crystal	symmetry	theory	result
BaZn₂Rh intermetallic	P4/mmm	ML-r2SCAN meta-GGA	hyperbolic bandwidth 0.000 eV
MoZn2Al	P1	ML-r2SCAN meta-GGA	Im ε_inter at ħω = 1.5 eV 18.5